# Values estimated by a neural network for known or invented materials

ML-r2SCAN+rVV10 run on Pm-3m LaB6(111) on P63/mmc Ti2AlN(0001) finished: work function difference (LaB6 minus Ti2AlN) = -0.97 eV